# Machine-learning estimates for possibly hypothetical materials (not calculations)

TiGe6PtWF24 (P1) was studied in ML-r²SCAN+U+rVV10, where its predicted least direct gap equals 2.04 eV. Within ML-HSE06, GeNpO4(OH)2 (P-1) is found to have a predicted least direct gap of 3.57 eV. Within ML-HSE06, CsRbAsP2 (Fmmm) is found to have a predicted least direct gap of 1.25 eV. Within ML-r²SCAN+rVV10, S12H14BrAgN2 (Pm) is found to have a predicted least direct gap of 2.24 eV. Rb2CuBrF3 (Aea2) was studied in ML-r²SCAN+U, where its predicted least direct gap equals 2.15 eV. MnUF6 (Fm-3m) was studied in ML-r²SCAN, where its predicted least direct gap equals 1.31 eV. Within ML-r²SCAN, Na4WSe4S (P2_1) is found to have a predicted least direct gap of 1.44 eV. SmAg3Sc2Se6 (C2/m) was studied in ML-HSE06 (remark: 4f levels left out), where its predicted least direct gap equals 2.30 eV.